ordered K4Ba0.5Sr0.5CdPo4 (No. 23) by ML-HSE06 → estimated band gap 2.07 eV
FrRuV2O8 (No. 12) by ML-HSE06 → estimated band gap 2.23 eV
FrK2Au2I3Cl (No. 3) by ML-HSE06 → estimated band gap 1.52 eV
KGaH3 (No. 12) by ML-HSE06 → estimated band gap 4.24 eV
Cs2Cu2Bi5Sb6As3 (P-1) by ML-HSE06 → estimated band gap 0.72 eV
Ni3P3Pt5Rh2Au4 (Pmmm) by ML-HSE06 → estimated band gap 0.00 eV
LaNbO4 (No. 36) by ML-DD-RSH-CAM with spin-orbit coupling → estimated band gap 5.46 eV
Sc4Ti3O12 (No. 148) by ML-HSE06 → estimated band gap 4.60 eV